Estimates from a network trained on simulations for known or invented materials

At the ML-DFT-r2SCAN level, KTbTe2 [R-3m] shows an electronic dielectric permittivity ε$_{el}$ (r2SCAN meta-GGA) of 5.96.
At the ML-DFT-HSE06 level, Zn$_2$AlLi$_3$F$_{10}$ [P2$_1$/c, monoclinic] shows a clamped-ion dielectric permittivity ε(∞) of 2.04.
At the ML-DFT-PBEsol level, MoUN$_2$ [Pnma, orthorhombic] shows a compression modulus of 292 GPa.
At the ML-DFT-r2SCAN level, the (21-30) surface of ScCu3Ga2 [P63/mmc] shows an electron work function of 4.22 eV.
At the ML-DFT-PBEsol level, the (11-20) surface of Ta2V3Tc [P63/mmc] shows a surface energy γ of 3.28 J/m².
At the ML-DFT-r2SCAN level, ScPr$_2$Li$_9$B$_6$O$_{18}$ [P2$_1$, monoclinic] shows a m$_h$ of 6.7 m₀.
At the ML-HSE06 with spin–orbit coupling level, the interface of In$_{0.5}$Al$_{0.1875}$Ga$_{0.3125}$As with In$_{0.25}$Al$_{0.6875}$Ga$_{0.0625}$As grown on Ge(110) (remark: this method failed a lab check) shows a valence band lineup (In$_{0.5}$Al$_{0.1875}$Ga$_{0.3125}$As measured from In$_{0.25}$Al$_{0.6875}$Ga$_{0.0625}$As) of 0.36 eV.
According to ML-r2SCAN and r2SCAN+rVV10, In$_2$Li$_2$Rb$_6$GeSe$_{21}$ [Cc, monoclinic] has a static relative permittivity of 9.1.
According to ML-r2SCAN+rVV10, the Rh (100)–α-In$_2$Se$_3$ monolayer (tetrahedral In down) interface has an unrelaxed work of adhesion of 3.16 J/m².
At the ML-r2SCAN, quasi-harmonic to first order level, Y3Si2Ir4 [Pbcm] shows a direction-averaged linear expansion coefficient α$_L$(300 K) computed with the r2SCAN functional of 8.4 10⁻⁶/K.
At the ML-r2SCAN+rVV10 level, a film of Cr$_5$B$_3$ (001) on Cu$_2$GeTe$_3$ (010) (remark: this method failed a lab check) shows an interface separation energy of 2.90 J/m².
According to ML-DFT-r2SCAN, an Ag$_2$SrSe$_2$(101) slab [Pnma, orthorhombic] has a surface energy γ of 0.49 J/m².
At the ML-DFT-r2SCAN level, Li4AgF5 [R-3m] shows a m$_h$ of 3.8 m₀.
According to ML-DFT-r2SCAN, amorphous P73N27 (remark: a learned potential made the glass) has a ρ of 2.99 g/cm^3.
According to ML-DFT-r2SCAN, KAg6SbO6 [R-3m] has an average electron effective mass of 0.48 m₀.
According to ML-DFT-r2SCAN, an AlScPbO$_4$(10$\bar{1}$) slab [P2/m, monoclinic] has a valence band maximum below the vacuum level of 5.30 eV.